Within ML-r²SCAN, Sr2Zn4In3Ga [P-4m2, #115] is found to have an imaginary part of the interband dielectric function at 3 eV of 15. Mg4NiSbCa2 [P-6m2, #187] was studied in ML-r²SCAN, where its absorption cross section per unit volume of a small sphere in water from 400 to 700 nm equals 19 μm²/μm³. Sc2Co15Si2Ni19Pd3 [P3m1, #156] was studied in ML-r²SCAN, where its mean-field critical temperature equals 1188 K. InPO4·H2O [P-1, #2] was studied in ML-r²SCAN, where its predicted dE_g/d ln V equals -5.4 eV.